Rough figures, taken from calculations and perturbed at random

diamond cubic Si, interstitial C next to interstitial H by approximate HSE06 -> binding energy (Fermi level at the conduction band's bottom) 2.34 eV
hexagonal BN, aluminum atom occupying a boron site next to a vacant nitrogen site by approximate HSE06 -> binding energy for E_F pinned at mid-gap 2.73 eV
w-AlN, B_Al-Zr_Al complex by approximate HSE06 -> +1/0 thermodynamic level (from VBM) 3.97 eV
baddeleyite (ZrO2), nearest-neighbor pair of an extra, interstitial O atom and a Cl atom occupying an O site by approximate HSE06 (remark: Cl_O–O_i(+3) has rearranged away from the named sites) -> +3/+1 transition level relative to the CBM (downward) 3.7 eV
Ge-I, F_i-O_i pair by approximate HSE06 -> energy released by the reaction F_i(+1) + O_i(0) → F_i–O_i(+1) 0.38 eV
B1 MgO, Na on Mg's site next to interstitial H by approximate HSE06 -> pair binding energy (Na_Mg(-1) + H_i(+1) → Na_Mg–H_i(0)) 0.4 eV
3C-SiC, 0 state of Bi on the Si site paired with a Si vacancy, unpaired electrons: 1 by approximate r2SCAN (remark: The lowest form's or the saddle's largest moves, in the smaller cell and then in HSE06, add up to over 0.8 Å, so HSE06's value is less sure) -> migration energy (in all three dimensions) 4.76 eV
BAs, substitutional La on the B sublattice diffusing with a B vacancy in the -3 charge state, zinc-blende by approximate HSE06 -> migration barrier (in all three dimensions) 3.71 eV
zircon-type HfSiO4, single Si atom replacing Hf as a nearest neighbour of substitutional La on the Hf site by approximate HSE06 -> binding energy (positive if they attract) (La_Hf(-1) + Si_Hf(-2) → La_Hf–Si_Hf(-3)) -0.18 eV
alpha-SnO (space group P4/nmm), K occupying one Sn site with a vacant O site as its nearest neighbour by approximate HSE06 (remark: at or just beyond a band edge in HSE06) -> +1/-1 ionization level above the VBM 0.51 eV
WS2, Ru interstitial in the 0 charge state, bulk 2H, unpaired electrons: 2 by approximate r2SCAN -> kinetic barrier to long-range diffusion (within the (0 0 1) plane) 0.61 eV
zinc-blende ZnSe (space group F-43m), vacancy left by a missing Se atom as a nearest neighbour of the H_i defect by approximate HSE06 -> binding energy with the Fermi level at mid-gap 2 eV
Cu2O (space group Pn-3m), Ga in interstitial configuration in the +1 charge state, cuprite by approximate HSE06 -> hopping barrier for long-range diffusion (in all three dimensions) 0.66 eV
β-Si3N4 (space group P63/m), B_Si-Mg_Si pair by approximate HSE06 -> CBM-referenced depth of ε(-2/-3) 3.18 eV
ZB GaAs, nearest-neighbour configuration of the V_As defect and In occupying one Ga site by approximate HSE06 -> transition level above valence band (-1/-2) 1.65 eV
α-Al2O3 (space group R-3c), Ga_Al-Cu_i pair by approximate HSE06 -> (+2/+1) level measured from the valence band maximum 2.78 eV
monoclinic HfO2 (space group P21/c), nearest-neighbor pair of substitutional tungsten on the hafnium sublattice and tin at a hafnium site by approximate HSE06 -> neutral binding energy -0.17 eV
quartz (SiO2) (space group P3221), S replacing an O atom beside Al at a Si site by approximate HSE06 -> E(+1/0) − E_VBM 1.48 eV
crystalline InGaZnO4, with Ga and Zn ordered in rows, Zn replacing a Ga atom paired with Zn replacing a Ga atom by approximate HSE06 -> pair binding energy at total charge -2 -0.46 eV
bixbyite In2O3, extra, interstitial O atom next to an O atom at an interstitial site by approximate HSE06 -> energy lowering upon pairing, O_i(+1) + O_i(+1) → O_i–O_i(+2) -0.34 eV
YOF, P_i in charge state +5, rhombohedral by approximate r2SCAN (remark: r2SCAN's barrier changed by -0.77 eV from the smaller supercell to the larger, so it may not be converged in the cell's size; In r2SCAN another form that isn't compact lies up to 0.1 eV below the one that the barrier counts from; In r2SCAN the search met a form with two or more host atoms on other elements' sites, 4.0 eV under the path's top; The r2SCAN search in 96 sites also met a path whose top is at only about 1.8 eV; The lowest form's or the saddle's largest moves, in the smaller cell and then in HSE06, add up to over 0.8 Å, so HSE06's value is less sure) -> energy barrier for diffusion (excluding formation) (within the (0 0 1) plane) 2.55 eV
HfZrO4 (space group Pc), substitutional lanthanum on the zirconium sublattice next to a lanthanum atom occupying a zirconium site, an ordered alloy by approximate HSE06 (remark: La_Zr–La_Zr(0) has rearranged away from the named sites; the host may rearrange around La_Zr–La_Zr(0)) -> defect-pair binding energy for La_Zr(0) + La_Zr(0) → La_Zr–La_Zr(0) 0.63 eV
C (space group Fd-3m), B at a site normally held by C adjacent to a single C vacancy by approximate HSE06 -> -1/-2 ionization level above the VBM 4.47 eV
zircon, ZrSiO4, N_O substitution beside aluminum replacing a silicon atom by approximate HSE06 (remark: Al_Si–N_O(+6) has rearranged away from the named sites; Al_Si–N_O(+6) may not be converged; N_O(+5) can rearrange into a lower defect; N_O(+5) may not be converged; the host may rearrange around N_O(+5)) -> fixed-charge binding energy for Al_Si(+1) + N_O(+5) → Al_Si–N_O(+6) 5.19 eV
CuAu-I ordered InGaAs2 (space group P-4m2), substitutional Si on the Ga sublattice next to a missing Ga atom, an ordered alloy by approximate HSE06 (remark: Si_Ga–v_Ga can rearrange into a lower defect; v_Ga can rearrange into a lower defect) -> E_B (neutral) 0.83 eV
zinc-blende SiGe, V_Ge-V_Ge complex, an ordered alloy by approximate HSE06 (remark: v_Ge–v_Ge(-1) can rearrange into a lower defect; v_Ge(0) can rearrange into a lower defect; v_Ge(-1) can rearrange into a lower defect) -> complex binding energy, v_Ge(-1) + v_Ge(0) → v_Ge–v_Ge(-1) 1.37 eV
ZB InP, first-neighbour pair formed by a vacancy on the P sublattice and a single Cd atom replacing In by approximate HSE06 (remark: at or just beyond a band edge in HSE06) -> (0/-1) level measured from the valence band maximum 1.57 eV
bixbyite Sc2O3, O vacancy paired with a vacant Sc site by approximate HSE06 -> binding energy (positive if they attract) (Fermi level at mid-gap) 2.48 eV
2H-MoS2 (space group P63/mmc), complex of Cl replacing a S atom and a Nb atom occupying a Mo site by approximate HSE06 -> energy released by the reaction Cl_S(0) + Nb_Mo(-1) → Cl_S–Nb_Mo(-1) 0.24 eV
Si2N2O (space group Cmc21), vacancy on the O sublattice immediately neighbouring Al substituting for Si by approximate HSE06 -> energy released by the reaction Al_Si(-1) + v_O(0) → Al_Si–v_O(-1) 0.1 eV
hexagonal La2O3 (space group P-3m1), missing La atom next to interstitial H by approximate HSE06 (remark: the host may rearrange around v_La–H_i(+1); the host may rearrange around v_La–H_i(0)) -> E(+1/0) − E_VBM 1.08 eV
CaF2, substitutional Sn on the Ca sublattice diffusing with a Ca vacancy [0], fluorite-type by approximate r2SCAN -> activation energy for migration (in all three dimensions) 1.73 eV